monoclinic Sr$_{4}$LuO(BO$_{3}$)$_{3}$ [Cm, no. 8] by ML-DFT (r2SCAN) → longitudinal piezoelectric g constant maximised over direction 70 mV m/N
AlCrMoO6 [P42nm] by ML-r²SCAN+U and HSE06 → longitudinal piezoelectric g constant maximised over direction 10 mV m/N
tetragonal Gd$_{2}$Sn$_{2}$O$_{7}$ (gadolinium stannate) [P4$_{1}$2$_{1}$2, no. 92] by ML-r²SCAN and HSE06 → longitudinal piezoelectric g constant maximised over direction 1 mV m/N
ZnLu2S3Se [P1] by ML-r²SCAN+rVV10 and r²SCAN → longitudinal piezoelectric g constant maximised over direction 18 mV m/N
tetragonal HfSnO$_{4}$ [I$\bar{4}$m2, no. 119] by ML-DFT (r2SCAN) → longitudinal piezoelectric g constant maximised over direction 7 mV m/N
triclinic Zn$_{16}$TcSi$_{15}$O$_{48}$ [P1, no. 1] by ML-r²SCAN and HSE06 → longitudinal piezoelectric g constant maximised over direction 38 mV m/N
melilite-type Ba$_{2}$MnGe$_{2}$O$_{7}$ by ML-r²SCAN+U and HSE06 → longitudinal piezoelectric g constant maximised over direction 11 mV m/N
triclinic Na$_{4}$W$_{5}$S$_{20}$ [P1, no. 1] by ML-DFT (r2SCAN) → longitudinal piezoelectric g constant maximised over direction 123 mV m/N